Approximate values from a learned model for materials that may not exist

VGe2 on 3C-SiC (100)
functional: ML-r2SCAN
interfacial energy: 2.17 J/m^2

MnSrF6 (P-1)
functional: ML-HSE06
ε_inf: 2.58

ordered inverse spinel Mg2SnO4 (P4122), vacancy-mediated oxygen self-diffusion, ion charge: -2, path: the easiest
functional: ML-HSE06 on a learned potential's paths
diffusion barrier: 1.06 eV

a-Al19.3Si10.6Y8O62.1
functional: ML-r2SCAN+rVV10
remark: a learned potential made the glass
Young's modulus (Y): 110 GPa

Ta3SBr4Cl3 (P3m1)
functional: ML-r2SCAN+rVV10
average electron effective mass: 3.1 m_e

amorphous Zr85B12Fe3 oxynitride with 78% N
functional: ML-r2SCAN with HSE06's shift
remark: a learned potential made the glass; this method failed a lab check
estimated optical band gap (Tauc): 2.73 eV

Sc3Nb2VZn6O18 (P21)
functional: ML-r2SCAN
Tr(κL)/3 of the isotopically pure material at 300 K (BTE, r2SCAN functional): 2.66 W/(m·K)

Sr6WO8 (Fm-3m), neutral vacancy on the oxygen sublattice (V_O), O-rich
functional: ML-r2SCAN
ΔEf: 6.26 eV

BaAg4Sb2 (R-3m)
functional: ML-PBEsol
incompressibility: 60 GPa

Sr2H3Br (P-3m1)
functional: ML-r2SCAN
ε_inf: 3.88

BiNbO4 (R3)
functional: ML-r2SCAN+rVV10
Tr(κL)/3 of the isotopically pure material at 300 K (BTE, r2SCAN functional): 1.94 W/(m·K)

ZrSiSe4 (I41/amd), vacancy on the selenium sublattice (V_Se)
functional: ML-PBE0
remark: further charges may be stable
acceptor ionization energy (0/-): 1.47 eV